Surrogate-model predictions

crystal, space group, system, method, result
cubic diamond (C), -, K interstitial defect next to Bi at a substitutional site, ML-predicted HSE06, pair binding energy for Bi(C)⁰ + K(i)⁺ → (Bi(C)-K(i))⁺ (isolated defects minus complex) 0.51 eV
monoclinic HfO2, P2_1/c, Y substituting for Hf next to Mo substituting for Hf, estimated HSE06, pair binding energy for Mo(Hf)⁰ + Y(Hf)⁻ → (Mo(Hf)-Y(Hf))⁻ (isolated defects minus complex) 0.06 eV
4H-SiC, P63mc, B on Si's site next to Sn on Si's site, surrogate HSE06, pair binding energy for neutral pair from neutral constituents (isolated defects minus complex) 0.24 eV
theta-Al2O3, -, Si substituting for Al next to Lu substituting for Al, estimated HSE06, pair binding energy for Lu(Al)⁰ + Si(Al)⁻ → (Lu(Al)-Si(Al))⁻ (isolated defects minus complex) 0.71 eV
wurtzite GaN, P6_3mc, Sc substituting for Ga next to Na substituting for Ga, surrogate HSE06, pair binding energy for Na(Ga)⁻ + Sc(Ga)⁰ → (Na(Ga)-Sc(Ga))⁻ (isolated defects minus complex) 0.05 eV
beta-Si3N4, P6_3/m, Mg substituting for Si next to Fe substituting for Si, ML-estimated HSE06, pair binding energy for Fe(Si)⁺ + Mg(Si)⁰ → (Fe(Si)-Mg(Si))⁺ (isolated defects minus complex) 0.9 eV
wurtzite ZnO, P63mc, Be on Zn's site next to O on Zn's site, ML-HSE06, pair binding energy for Be(Zn)⁰ + O(Zn)²⁻ → (Be(Zn)-O(Zn))²⁻ (isolated defects minus complex) 0.47 eV
low quartz (SiO2), -, N interstitial defect next to Lu substituting for Si, ML-estimated HSE06, pair binding energy for Lu(Si)⁻ + N(i)⁺ → (Lu(Si)-N(i))⁰ (isolated defects minus complex) 2.09 eV
tetragonal rutile SnO2, -, O self-interstitial next to C substituting for O, estimated HSE06, pair binding energy for C(O)²⁺ + O(i)⁰ → (C(O)-O(i))²⁺ (isolated defects minus complex) 3.19 eV
diamond cubic Si, Fd-3m, Pd on Si's site next to Sr on Si's site, ML-predicted HSE06, pair binding energy for Pd(Si)⁻ + Sr(Si)⁻ → (Pd(Si)-Sr(Si))²⁻ (isolated defects minus complex) 1.36 eV
beta-Ga2O3, -, P substituting for O next to Na substituting for Ga, surrogate HSE06, pair binding energy for Na(Ga)²⁻ + P(O)³⁺ → (Na(Ga)-P(O))⁺ (isolated defects minus complex) 3.06 eV
α-SnO, P4/nmm, Ga substituting for Sn next to Cu substituting for Sn, surrogate HSE06, pair binding energy for neutral pair from neutral constituents (isolated defects minus complex) 0.42 eV
rhombohedral LaAlO3, -, Ti substituting for La next to Sr substituting for La, ML-HSE06, pair binding energy for Sr(La)⁰ + Ti(La)⁺ → (Sr(La)-Ti(La))⁺ (isolated defects minus complex) 0.36 eV
Si2N2O, Cmc2_1, P substituting for O next to Na substituting for Si, ML-predicted HSE06, pair binding energy for EF at the CBM (isolated defects minus complex) -1.4 eV
monoclinic ZrO2, P21/c, interstitial Li next to interstitial Na, estimated HSE06, pair binding energy for EF at midgap (isolated defects minus complex) -0.01 eV
HfSiO4, I4_1/amd, Zn substituting for Hf next to C substituting for Hf, surrogate HSE06, pair binding energy for C(Hf)⁰ + Zn(Hf)⁰ → (C(Hf)-Zn(Hf))⁰ (isolated defects minus complex) 1.23 eV
h-BN, -, Si substituting for B next to Mn substituting for B, ML-HSE06, pair binding energy for Mn(B)⁺ + Si(B)⁺ → (Mn(B)-Si(B))²⁺ (isolated defects minus complex) -0.48 eV
zinc-blende GaAs, -, Ti substituting for Ga next to Sn substituting for Ga, estimated HSE06, pair binding energy for Sn(Ga)⁺ + Ti(Ga)⁺ → (Sn(Ga)-Ti(Ga))²⁺ (isolated defects minus complex) -0.26 eV
HfZrO4, Pc, "In on Zr's site next to interstitial Cr, an ordered alloy", ML-HSE06, pair binding energy for In(Zr)⁻ + Cr(i)⁰ → (In(Zr)-Cr(i))⁻ (isolated defects minus complex) 0.24 eV
bixbyite In2O3, Ia-3, Zn on In's site next to interstitial Fe, surrogate HSE06, pair binding energy for Zn(In)⁻ + Fe(i)³⁺ → (Zn(In)-Fe(i))²⁺ (isolated defects minus complex) 2.04 eV
cubic Y2O3, -, Mn interstitial defect next to P substituting for Y, ML-estimated HSE06, pair binding energy for P(Y)²⁻ + Mn(i)⁰ → (P(Y)-Mn(i))²⁻ (isolated defects minus complex) 2.05 eV
argutite (GeO2), -, Na interstitial defect next to the Ge vacancy, ML-HSE06, pair binding energy for V(Ge)⁻ + Na(i)⁺ → (V(Ge)-Na(i))⁰ (isolated defects minus complex) 2.02 eV
zinc-blende GaP, F-43m, Na interstitial defect next to Se substituting for P, estimated HSE06, pair binding energy for Se(P)⁺ + Na(i)⁺ → (Se(P)-Na(i))²⁺ (isolated defects minus complex) -0.42 eV
zinc-blende GaSb, F-43m, C interstitial defect next to Ag substituting for Ga, ML-predicted HSE06, pair binding energy for Ag(Ga)²⁻ + C(i)⁰ → (Ag(Ga)-C(i))²⁻ (isolated defects minus complex) 0.37 eV
InGaZnO4, P2/m, "Zr substituting for Ga next to Hf substituting for Zn, long-range-ordered alloy", ML-HSE06, pair binding energy for EF at midgap (isolated defects minus complex) -0.4 eV
zinc-blende AlAs, F-43m, Co interstitial defect next to the As vacancy, surrogate HSE06, pair binding energy for neutral pair from neutral constituents (isolated defects minus complex) 2.16 eV
A-La2O3, -, Si substituting for La next to As substituting for O, surrogate HSE06, pair binding energy for As(O)⁺ + Si(La)⁺ → (As(O)-Si(La))²⁺ (isolated defects minus complex) 1.31 eV
diamond-cubic Ge, Fd-3m, Te at a substitutional site next to Pt at a substitutional site, ML-HSE06, pair binding energy for Pt(Ge)⁻ + Te(Ge)²⁺ → (Pt(Ge)-Te(Ge))⁺ (isolated defects minus complex) 0.99 eV
wurtzite AlN, -, Cd substituting for Al next to As substituting for N, ML-HSE06, pair binding energy for neutral pair from neutral constituents (isolated defects minus complex) 1.41 eV